Estimated by a model fitted to DFT

Pt5Se4(001) [P2_1/c]/ThN(100) [Fm-3m] interface
functional: estimated r2SCAN+rVV10
ideal work of separation (W_sep): 2.33 J/m^2

Nb3B2(100) [P4/mbm]/KLaTe2(01-12) [R-3m] interface
functional: estimated r2SCAN+rVV10
remark: this method failed a lab check: work of separation
ideal work of separation (W_sep): 1.22 J/m^2

TiAl3(001) [I4/mmm]/AgScSe2(10-14) [P-3m1] interface
functional: estimated r2SCAN+rVV10
remark: this method failed a lab check: work of separation
ideal work of separation (W_sep): 1.92 J/m^2

MnIr(112) [P4/mmm]/ZrSi2(021) [Cmcm] interface
functional: estimated r2SCAN+rVV10
ideal work of separation (W_sep): 3.8 J/m^2

MoSi2(001) [I4/mmm]/Ni2In3(0001) [P-3m1] interface
functional: estimated r2SCAN+rVV10
ideal work of separation (W_sep): 1.91 J/m^2

LaCu2(10-10) [P6/mmm]/InP(110) [F-43m] interface
functional: estimated r2SCAN+rVV10
remark: this method failed a lab check: work of separation
ideal work of separation (W_sep): 2.09 J/m^2

Sc3InN(110) [Pm-3m]/Cr2AlC(10-10) [P6_3/mmc] interface
functional: estimated r2SCAN+rVV10
ideal work of separation (W_sep): 2.26 J/m^2

Zr(0001) [P6_3/mmc]/TiRu(111) [Pm-3m] interface
functional: estimated r2SCAN+rVV10
ideal work of separation (W_sep): 4.68 J/m^2

Ca2ZnN2(001) [I4/mmm]/IrP3(100) [Im-3] interface
functional: estimated r2SCAN+rVV10
ideal work of separation (W_sep): 1.59 J/m^2

LaMg(110) [Pm-3m]/La2O3(0001) [P-3m1] interface
functional: estimated r2SCAN+rVV10
remark: this method failed a lab check: work of separation
ideal work of separation (W_sep): 1.08 J/m^2

Pt2Si(112) [I4/mmm]/SrS(100) [Fm-3m] interface
functional: estimated r2SCAN+rVV10
remark: this method failed a lab check: work of separation
ideal work of separation (W_sep): 1 J/m^2

TiTe2(0001) [P-3m1]/MgPSe3(0001) [R-3] interface
functional: estimated r2SCAN+rVV10
remark: this method failed a lab check: work of separation
ideal work of separation (W_sep): 0.28 J/m^2